Surrogate-model predictions for materials that may not exist (not calculations).

With ML-r2SCAN+rVV10 with HSE06 band edges, we obtain for F-43m GaAs(111)B on R-3m MgCN2(11-20) a hole barrier from the film into the substrate of 2.20 eV.
Calculations on a Ba$_2$MgWO$_6$(100)/Ba$_2$Bi$_2$O$_5$(100) junction with ML-r2SCAN+rVV10 with HSE06 band edges yield a hole barrier from the film into the substrate of -1.29 eV.
Calculations on a SrF$_2$(110)/Cs$_2$ZrCl$_6$(110) junction with ML-r2SCAN+rVV10 with HSE06 band edges yield a hole barrier from the film into the substrate of -1.13 eV.
Calculations on a GeS(100)/FeP$_2$(001) junction with ML-r2SCAN+rVV10 with HSE06 band edges yield a hole barrier from the film into the substrate of -0.04 eV.
With ML-r2SCAN+rVV10 with HSE06 band edges, we obtain for an YScO$_3$(001)/ZnAs$_2$(010) junction a hole barrier from the film into the substrate of -2.90 eV.
With ML-r2SCAN+rVV10 with HSE06 band edges, we obtain for a BaCu$_2$O$_2$(001)/Ga$_2$AsP(100) [zincblende (110)] junction a hole barrier from the film into the substrate of -0.47 eV.
Calculations on a TiO$_2$(110) (P4$_2$/mnm)/InGaP$_2$(001) [zincblende (100)] junction, coincidence cell 4 with ML-r2SCAN+rVV10 with HSE06 band edges yield a hole barrier from the film into the substrate of -2.54 eV.
With ML-r2SCAN+rVV10 with HSE06 band edges, we obtain for an InN(0001)A/Ca$_3$BiN(110) junction a hole barrier from the film into the substrate of -1.41 eV.